Estimated by a model fitted to DFT

formula, system, functional, remark, ε(+/2+) − E_v [eV]
zinc-blende gallium(III) arsenide, fluorine-for-arsenic substitution paired with an yttrium-for-gallium substitution, ML-predicted hybrid DFT (HSE06), shallow levels aren't counted, 0.62